# Machine-learning estimates for possibly hypothetical materials (not calculations)

Pb₃Br₅Cl [C2/m, #12] was studied in ML-r2SCAN+rVV10, where its electron effective mass equals 0.7 m_0. Within ML-DFT-r2SCAN, KYS₄ [P4/nbm, #125] is found to have an electron effective mass of 0.6 m_0.